Properties predicted by machine learning for possibly hypothetical materials (not simulated directly):

amorphous Pb₂₆.₆Ti₁₅.₆O₅₇.₈ / ML-r2SCAN (remark: a learned potential made the glass) / static relative permittivity ε_r 23.3
amorphous Ba53Si36P11 oxide / ML-r2SCAN (remark: a learned potential made the glass) / static relative permittivity ε_r 10.9
amorphous GeTeS (atomic ratio Ge:Te:S = 46:40:14) / ML-r2SCAN (remark: a learned potential made the glass) / static relative permittivity ε_r 27.1
amorphous Al₂₈.₆Hf₉.₅O₆₁.₉ / ML-r2SCAN (remark: a learned potential made the glass) / static relative permittivity ε_r 11.2
amorphous Hf₂₂.₇Y₁₂.₈O₆₄.₅ / ML-r2SCAN (remark: a learned potential made the glass) / static relative permittivity ε_r 19.3
amorphous Ta₁₅.₄Ge₁₂.₅Ba₄.₂O₆₇.₈ / ML-r2SCAN (remark: a learned potential made the glass) / static relative permittivity ε_r 12.7
amorphous Si88Ti12 oxynitride with 17% N / ML-r2SCAN (remark: a learned potential made the glass) / static relative permittivity ε_r 5.50
amorphous Hf₁₆.₅Sc₁₂.₈Al₇.₃O₆₃.₃ / ML-r2SCAN (remark: a learned potential made the glass) / static relative permittivity ε_r 17.7